Surrogate-model predictions for known or invented materials (not first-principles results)

Re(0001) on a S-terminated 211 MAX-type Ti₂SC(0001) substrate was studied in ML-r2SCAN+rVV10 (remark: this method failed a lab check), where its work of separation W_sep equals 2.7 J/m².
Within ML-r2SCAN+rVV10, Pb(111) on VB(111) (CrB structure) (remark: this method failed a lab check) is found to have a work of separation W_sep of 1.8 J/m².